ML-r²SCAN gives TaVGe2N6 (Pmc21) an estimated band gap of 1.14 eV.
ML-r2SCAN with HSE06 band edges predicts that a TaPd3 contact on α-Ga2O3(0001) (remark: this method failed a lab check) has an electron barrier of 0.85 eV.
ML-r²SCAN predicts that orthorhombic Ag2As2BaY (Pnnm) has a shear modulus of 32.6 GPa.
ML-HSE06 gives amorphous Si5Ga8Se72Te15 (remark: a learned potential made the glass) an estimated gap without tail states of 1.74 eV.